We used a machine-learned model to estimate what the named method would give for every value below; these are not calculations or measurements. Some random noise has been added.

The predicted work of separation (relaxed separated slabs minus the joined interface, per unit area, with the impurity on its preferred side) for Cu(111) on N-ended tungsten carbide-type TaN(10-12) with N at a coverage of 0.20 ML where the two meet (remark: this method has passed no lab check, and failed one on pairs that react), using ML-predicted r2SCAN+rVV10, is 1.7 J/m².
Going by ML-predicted DFT (r2SCAN), the bulk-to-interface transfer energy (dopant energy at the best interface site minus that in the semiconductor) for In on a host lattice site located at the Si(110)/TiAl (L10) boundary (remark: an idealized interface) should be -0.9 eV.
At the ML-predicted DFT (r2SCAN) level, the segregation energy per atom (most stable interface position minus a position inside the semiconductor) for the Pt interstitial at the buried interface of CoSi2-covered SiGe(100) (remark: an idealized interface) is -2.9 eV.
Density functional theory with ML-predicted r2SCAN+rVV10 puts the relaxed separation work (lower of the values for leaving the impurity on the film or on the substrate) for Ag(111) bonded to Ti5Si3(10-10) with Cl impurities at 9.9e14 cm⁻² in between (remark: this method has passed no lab check, and failed one on pairs that react) at about 0.7 J/m².
For ZrSiO4(101) coated with Ni(111), with 3.4e14 F atoms per square centimetre at the boundary (remark: not checked against measurements), we find the ML-predicted DFT (r2SCAN) film-substrate work of separation (including relaxation, with the impurity remaining on the surface where it is more stable) to be about 0.6 J/m².
For reference, the ML-predicted hybrid DFT (HSE06) complex binding energy (energy cost of separating the pair) for neutral pair from neutral constituents for the vacancy–Sc complex (v_{Ge}–Sc_{Ge}) in rutile germanium dioxide is -0.4 eV.
Estimated binding energy (positive if they attract) (between neutral defects) for S on O's site next to Zn on Mg's site in MgO (Fm-3m) (ML-predicted hybrid DFT (HSE06)): 1.4 eV.
The entry for the antimony-bismuth pair (SbSi–BiSi) in zinc-blende SiGe (ordered alloy phase) records the ML-predicted hybrid DFT (HSE06) E_bind (neutral defects, positive if bound) as 0.6 eV.
Checked the ML-predicted hybrid DFT (HSE06) interstitial trapping energy for an extra Al atom between lattice sites held at the vacancy-centred SeV cluster in Ge (remark: all defects neutral) and got about 5.28 eV.
We consider In on Ge's site next to interstitial F in diamond-cubic Ge (Fd-3m), for which the ML-predicted hybrid DFT (HSE06) binding energy of the complex for neutral pair from neutral constituents (energy cost of separating the pair) is 1.0 eV.
The predicted binding energy (positive = bound) for neutral defects for a Fe–C defect pair (Fe_{i}–C_{i}) in ceria (CeO2), using ML-predicted hybrid DFT (HSE06), is about 3.3 eV.
The predicted complex binding energy (neutral pair from neutral constituents, positive means attraction) for the Sc_i–Na_In pair in ZB indium(III) phosphide, using ML-predicted hybrid DFT (HSE06), is 3.0 eV.
